At the ML-r2SCAN+rVV10 level, amorphous hafnium zirconium tantalum silicon oxide (Hf0.5Zr0.3Ta0.15Si0.05O2.075) (remark: a learned potential made the glass) shows a gravimetric density of 7.7 g/cm^3.

According to ML-r2SCAN+rVV10, amorphous Si38Ni32Al30 oxide (remark: a learned potential made the glass) has a gravimetric density of 3.2 g/cm^3.